1. Cr7S2 (space group P21/c): ML-GGA-PBEsol electron-phonon resistivity at 300 K 244 uOhm cm
2. Nd2RhSi3 (space group P6/mmm, No. 191): ML-r²SCAN electron-phonon resistivity at 300 K 42.0 uOhm cm
3. δ-FeAl3Si2 (space group Pbcn, No. 60): ML-r²SCAN electron-phonon resistivity at 300 K 71 uOhm cm
4. SrAg6Sb4 (space group P4/nmm, No. 129): ML-r²SCAN electron-phonon resistivity at 300 K 39.0 uOhm cm